Sc$_2$Pd$_8$P [Immm]
functional: ML-hybrid DFT (HSE06)
estimated band gap: 0.00 eV

Ir$_3$Cd deposited on ZrO$_2$
functional: ML-DFT (r2SCAN)
remark: a learned potential made the glass
W$_{sep}$ (unrelaxed): 1.27 J m⁻²

ordered Mg$_{0.5}$Zn$_{0.5}$Se [Pmn2$_1$]
functional: ML-r2SCAN and r2SCAN+rVV10
clamped-ion dielectric permittivity ε(∞): 5.18

Cu$_2$HgSiSeS$_3$ [Cm]
functional: ML-DFT (r2SCAN)
clamped-ion dielectric permittivity ε(∞): 8.9